The following values are all machine-learning estimates of the named functional's results, rather than calculations or measurements. Some random noise has been added.

When a complex of a single P atom replacing O and Al at a site normally held by In at nearest-neighbour separation in bixbyite In2O3 is treated with estimated HSE06, the association energy (energy released on pairing, with all species neutral) is 0.0 eV.
If estimated HSE06 is used for the 1NN complex of Pd at an interstitial site with interstitial Na in TiO2 (I41/amd) (remark: all defects neutral), the resulting defect-pair binding energy is 0.8 eV.
What does estimated HSE06 give for the binding energy (energy released when two neutral defects form a neutral pair) of the Cr-on-Mo substitution and an extra Co atom on the monolayer in adjacent positions in the monolayer MoSe2 lattice? 1.9 eV.
If you need the defect-pair binding energy for one Re atom in place of a host Zr atom and substitutional Ta on the Zr site in adjacent positions in the ZrO2 (P21/c) lattice (remark: all defects neutral), estimated HSE06 gives 3.0 eV.
For BAs (F-43m) containing C substituting for As and interstitial Zr as nearest neighbours (remark: all defects neutral), the pair binding energy expected from estimated HSE06 is 2.0 eV.
Estimated HSE06 | the first-neighbour pair formed by an extra Ti atom between lattice sites and B on the Ti sublattice in anatase TiO2 | pairing energy (isolated neutral defects minus neutral pair, positive if bound) | 4.05 eV
Question: For a pair of adjacent defects in GaN (P63mc) comprising an extra C atom between lattice sites and the Ca-on-Ga substitution, what is the defect binding energy (pair and separate parts all uncharged, positive means bound) in estimated HSE06? Answer: 1.54 eV.
Method: estimated HSE06; property: complex binding energy (sum of the two neutral formation energies minus that of the neutral pair); structure: the nearest-neighbour configuration of an extra Cr atom between lattice sites and a single Li interstitial in LaAlO3; value: about 1.0 eV.
Note on the 1NN complex of substitutional Ru on the Y site with the Nb_i defect in bixbyite Y2O3: neutral-pair binding energy (positive when the pair is more stable than its separate neutral parts) with estimated HSE06 is 4.34 eV.
In estimated HSE06, the pair dissociation energy (energy needed to split the neutral pair into isolated neutral defects) associated with B at an interstitial site adjacent to the Fe_N substitutional defect in Si2N2O is about 5.9 eV.
